P₂RuSc₂ (C2/m) was studied in ML-r2SCAN, where its Poisson's ratio (μ) equals 0.271.

Within ML-r2SCAN, AuPt₂ (P3̄m1) is found to have a Poisson's ratio (μ) of 0.413.